Neural-network predictions for known or invented materials (not simulated directly)

ML-r2SCAN and HSE06 run on Ba2CoNpO6 in Fm-3m finished: static dielectric constant = 19.0
ML-r2SCAN run on U2V2C3 in C2/m, (20-1) surface finished: surface energy = 2.32 J/m2